Learned estimates of DFT results for materials that may not exist (not simulated directly).

| compound | space group | method | Poisson ratio |
|---|---|---|---|
| SrMo2TeO8 | C2/c | ML-DFT-r2SCAN | 0.275 |
| Ca3PtIn3Cu2 | P-62m | ML-DFT-r2SCAN | 0.326 |
| Se10H19NO6 | P1 | ML-r2SCAN+rVV10 | 0.299 |
| CdZr(AsO4)2 | I-4m2 | ML-DFT-r2SCAN | 0.326 |
| LiI3O8 | P-4 | ML-DFT-r2SCAN | 0.230 |
| Mg3ZnSe4 | P-43m | ML-r2SCAN+rVV10 | 0.341 |
| Rb2PtO2 | Immm | ML-DFT-r2SCAN | 0.336 |
| Ba3MgTc2O9 | P-3m1 | ML-DFT-r2SCAN | 0.260 |
| CdIn2S4 | I-4 | ML-r2SCAN+rVV10 | 0.301 |
| Cu4ScS4 | I-42m | ML-DFT-r2SCAN | 0.325 |
| Ba2YbRhAl2F14 | C2/c | ML-DFT-r2SCAN | 0.311 |
| Ag3Au3In | P63/m | ML-DFT-r2SCAN | 0.403 |
| Ti2Si2Ge4Ir2Ru5 | P-1 | ML-r2SCAN+rVV10 | 0.306 |
| Rh2IrNi | P4/mmm | ML-DFT-r2SCAN | 0.262 |
| Ca2ZnP2 | P21 | ML-r2SCAN+rVV10 | 0.241 |
| CaBiCoO5 | P21/c | ML-r2SCAN+U | 0.315 |
| TiNb2Ge2 | P4/mbm | ML-DFT-r2SCAN | 0.246 |
| Mg3HfAu4 | P4/mmm | ML-DFT-r2SCAN | 0.338 |
| C15H16INO3 | P21 | ML-r2SCAN+rVV10 | 0.305 |
| Ti3In | Immm | ML-DFT-r2SCAN | 0.284 |
| La4CuPd3 | P4/mmm | ML-DFT-r2SCAN | 0.388 |
| ScAl7Fe5B5W2 | Imm2 | ML-DFT-r2SCAN | 0.204 |
| Na5Li(C2O4)3 | P1 | ML-r2SCAN+rVV10 | 0.301 |
| MgMnZn11Rh7 | P-4m2 | ML-DFT-r2SCAN | 0.323 |
| MnSiSe | Immm | ML-DFT-r2SCAN | 0.240 |
| MgIn2HfO6 | R3 | ML-DFT-r2SCAN | 0.302 |
| Zr12Sn10PtAu | P4mm | ML-DFT-r2SCAN | 0.286 |
| BiRuO3 | C2/c | ML-r2SCAN+U | 0.315 |
| Pd3Pt2Ni3 | Immm | ML-DFT-r2SCAN | 0.345 |
| La7Mg2 | P-31m | ML-DFT-r2SCAN | 0.267 |
| Si28BOs2Pd7Ru21 | Pm | ML-DFT-r2SCAN | 0.288 |
| Sc2ZnGe2 | P4/mbm | ML-DFT-r2SCAN | 0.237 |